# Surrogate-model predictions for possibly hypothetical materials (not calculations)

| crystal | method | contact potential difference V_CPD [eV] |
|---|---|---|
| monoclinic MoO2 (010) deposited on Mo (100) | ML-r2SCAN+rVV10 | 2.17 |
| P63/mmc V2AlC(0001) on P4/mmm TiAlN2(001) [rock salt (100)] | ML-r2SCAN+rVV10 | 3.20 |
| Mo (100) deposited on ThP (100) | ML-r2SCAN+rVV10 | 1.08 |
| NiGe (001) deposited on MoN (10-10), coincidence cell 3 | ML-r2SCAN+rVV10 | 0.15 |
| HoHg (100) deposited on PtSn (10-11) | ML-r2SCAN+rVV10 | -1.46 |
| P6/mmm HfB2(10-11) on P63/mmc Ru(0001) | ML-r2SCAN+rVV10 | -0.77 |
| TbMg (110) deposited on TiAlN2 (001) [rock salt (100)], coincidence cell 3 | ML-r2SCAN+rVV10 | 2.11 |
| Fe3C (010) deposited on Au (111), coincidence cell 2 | ML-r2SCAN+rVV10 | -0.98 |
| P-3m1 Ag2F(10-10) on Fm-3m Ag(110), fit 4 | ML-r2SCAN+rVV10 | 0.78 |
| Zr3Al3C5 (0001) deposited on Nb3Ge (100) | ML-r2SCAN+rVV10 | -0.86 |
| I4/mcm Zr2Si(001) on Pm-3m ScPd3(110), fit 3 | ML-r2SCAN+rVV10 | -0.28 |
| PtTe2 (0001) deposited on Mg (10-10) | ML-r2SCAN+rVV10 | 0.88 |
| YIr2 (111) deposited on TiN (100) | ML-r2SCAN+rVV10 | 0.84 |
| La10Si8O3 (10-10) deposited on TiC (100) | ML-r2SCAN+rVV10 | -1.67 |
| Cmcm YSi(010) on Fm-3m CoSi2(111) | ML-r2SCAN+rVV10 | -2.80 |
| Fm-3m Ni(100) on I41md NbAs(001) | ML-r2SCAN+rVV10 | 0.96 |
| I41md TaP(001) on Cmcm Fe3Al2Si4(010) | ML-r2SCAN+rVV10 | 0.23 |
| AuSn (10-10) deposited on Ni3Ge (100) | ML-r2SCAN+rVV10 | -0.70 |
| P63/mmc Mg(0001) on Im-3m Li(100) | ML-r2SCAN+rVV10 | 0.80 |
| Sn (100) deposited on Mo2C (010) | ML-r2SCAN+rVV10 | -0.26 |
| Ta2C (01-11) deposited on RuB2 (001) | ML-r2SCAN+rVV10 | 0.92 |
| NbSe3 (001) deposited on Ti6Ge5 (110) | ML-r2SCAN+rVV10 | 0.69 |
| Mo (100) deposited on Pd (111) | ML-r2SCAN+rVV10 | -1.33 |
| Al (100) deposited on NiGe (101) | ML-r2SCAN+rVV10 | -0.44 |
| P63/mmc Os(0001) on I4/mcm Zr2Ni(110) | ML-r2SCAN+rVV10 | 2.00 |
| Ag (111) deposited on LaRu2 (111) | ML-r2SCAN+rVV10 | 1.69 |
| Cs (110) deposited on Hf5Si3 (10-11) | ML-r2SCAN+rVV10 | -1.62 |
| TiSe2 (0001) deposited on Ni3S2 (10-11) | ML-r2SCAN+rVV10 | 0.80 |
| P42/mnm TaO2(100) on I4/mcm CuAl2(101), fit 4 | ML-r2SCAN+rVV10 | -0.05 |
| ErAs (100) deposited on Nb (110) | ML-r2SCAN+rVV10 | -0.66 |
| Y2C (0001) deposited on MnIr (112) | ML-r2SCAN+rVV10 | -0.49 |
| FeCo (110) deposited on Mn5Ge3 (10-10), coincidence cell 2 | ML-r2SCAN+rVV10 | 0.26 |